Estimated by a model fitted to DFT

surrogate r2SCAN+rVV10 gives a film of Pm$\bar{3}$n Mo$_{3}$Ge(100) on Pm$\bar{3}$n V$_{3}$Ge(110) an ideal work of separation of 5.41 J m-2.

surrogate r2SCAN+rVV10 predicts that a film of Pmmn Cu$_{3}$Al(100) on I4/mmm Pt$_{2}$Si(112) has an ideal work of separation of 3.06 J m-2.

surrogate r2SCAN+rVV10 gives a film of Fm$\bar{3}$m Ir$_{2}$P(110) on P$\bar{3}$m1 CaCd$_{2}$As$_{2}$(0001) (remark: this method failed a lab check: work of separation) an ideal work of separation of 1.65 J m-2.

surrogate r2SCAN+rVV10 predicts that a film of C2/m Nb$_{2}$Se(001) on Pm$\bar{3}$m TmAu(110) has an ideal work of separation of 1.82 J m-2.